Rough figures, taken from calculations and perturbed at random

Q: What does approximate HSE06 give for one As atom in place of a host Si atom paired with S on the O sublattice at nearest-neighbour distance in quartz (SiO2) (P3221)?
A: The 0/-1 thermodynamic level (from VBM) is 4.58 eV.

Task: estimate the approximate HSE06 result for the nearest-neighbour configuration of the Ti vacancy and the La-on-Sr substitution in tetragonal SrTiO3 (remark: sensitive to the host's soft mode; the perfect host can distort, which the reference lacks; the host may rearrange around La_Sr–v_Ti(+1); La_Sr–v_Ti can rearrange into a lower defect).
Answer: E(+1/-3) − E_VBM 0.88 eV

Q: What does approximate HSE06 give for Si at a Ga site paired with a vacancy on the O site in monoclinic Ga2O3 (remark: Si_Ga–v_O(+3) has rearranged away from the named sites)?
A: The +3/+1 level, VBM-referenced is 3.09 eV.

Task: estimate the approximate HSE06 result for a Ga vacancy beside N at an O site in InGaZnO4 (P2/m) (an ordered alloy) (remark: the host may rearrange around N_O–v_Ga(0)).
Answer: (0/-3) level measured from the valence band maximum 3.06 eV

Task: estimate the approximate HSE06 result for the nearest-neighbour pair of one Ge atom in place of a host Zr atom and Ge occupying one Zr site in monoclinic ZrO2.
Answer: ε(0/-2) − E_V 4.02 eV

Q: What does approximate HSE06 give for Bi on Si's site next to interstitial C in diamond cubic Si (Fd-3m) (remark: the host may rearrange around Bi_Si–C_i(0); the host may rearrange around Bi_Si–C_i(-1))?
A: The transition level above valence band (0/-1) is 1.12 eV.

Task: estimate the approximate HSE06 result for the Mg_Hf-H_i complex in polar orthorhombic HfO2 (Pca21) (remark: the host may rearrange around Mg_Hf–H_i(+1)).
Answer: ε(+1/-1) referenced to the valence band edge 1.22 eV

Task: estimate the approximate HSE06 result for O on S's site next to a vacancy of Mo in 2H-MoS2.
Answer: (0/-1) level measured from the valence band maximum 0.26 eV

Task: estimate the approximate HSE06 result for the nearest-neighbour pair of N occupying one O site and Zn occupying one Al site in alpha-Al2O3 (R-3c) (remark: the host may rearrange around N_O–Zn_Al(+3)).
Answer: transition level above valence band (+3/+2) 0.89 eV

Q: What does approximate HSE06 give for a vacancy left by a missing C atom immediately neighbouring one Mg atom in place of a host Si atom in 4H-SiC?
A: The thermodynamic -1/-2 level above the valence band is 2.84 eV.

Task: estimate the approximate HSE06 result for Sc substituting for Hf and the Ga-on-Hf substitution side by side in HfZrO4 (Pc) (an ordered alloy) (remark: Ga_Hf–Sc_Hf(-4) can rearrange into a lower defect; some electrons of Ga_Hf–Sc_Hf(-4) may be the host's own; the host may rearrange around Ga_Hf–Sc_Hf(-4)).
Answer: ε(-2/-4) referenced to the valence band edge 5.38 eV

Q: What does approximate HSE06 give for the Al_Ga-Ca_Ga pair in wurtzite GaN?
A: The transition level above valence band (0/-1) is 0.38 eV.